vanadium digermanide(101̄1) (#191) / ML-BEEF-vdW, on RPBE's structures / adsorption energy of O by BEEF-vdW -0.56 eV